# Approximate values from a learned model

ML-r2SCAN predicts that a (110)-oriented BeN₂Si surface [Pna2₁, no. 33] (from the bulk band edges) has an ionization energy of 7.26 eV.
ML-r2SCAN+rVV10 predicts that the (001) surface of InS [I4/mmm] (from the bulk band edges) has an ionization energy of 4.90 eV.
ML-r2SCAN predicts that a (010)-oriented BGeO₅Sc surface [P2₁2₁2₁, no. 19] (from the bulk band edges) has an ionization energy of 8.38 eV.
ML-HSE06 predicts that the (110) surface of Lu2ZnO4 [Imm2] (from the bulk band edges) has an ionization energy of 6.10 eV.
ML-r2SCAN+rVV10 gives the (111) surface of Mg2SnS4 [Cmmm] (from the bulk band edges) an ionization energy of 6.35 eV.
ML-HSE06 gives a (310)-oriented B₁₀Bi₃O₂₄Y₃ surface [C2, no. 5] (from the bulk band edges) an ionization energy of 7.47 eV.
ML-r2SCAN gives the (011) surface of Gd2TaO5 [P21/c] (from the bulk band edges) an ionization energy of 3.24 eV.
ML-HSE06 predicts that the (10-10) surface of Eu(IO4)3 [P63/m] (from the bulk band edges) has an ionization energy of 10.17 eV.
ML-HSE06 gives a (0001)-oriented Ba₂BiHoO₆ surface [R-3, no. 148] (from the bulk band edges) (remark: 4f levels left out) an ionization energy of 5.12 eV.
ML-HSE06 gives the (100) surface of P2N7H12Br [P-1] (from the bulk band edges) an ionization energy of 6.36 eV.
ML-r2SCAN predicts that the (131) surface of TiV2SnO8 [Fdd2] (from the bulk band edges) has an ionization energy of 6.18 eV.
ML-HSE06 predicts that a (10-10)-oriented Co₂Hf₃Ni₆O₂₄Se₃ surface [P6₃/m, no. 176] (from the bulk band edges) has an ionization energy of 7.46 eV.